Keep in mind that the ML-estimated transverse sound velocity of FeScZr2 is 2.47 mm/μs.
ML-estimated transverse speed of sound of CaH4TeO6 at 300 K: 2.60 km·s⁻¹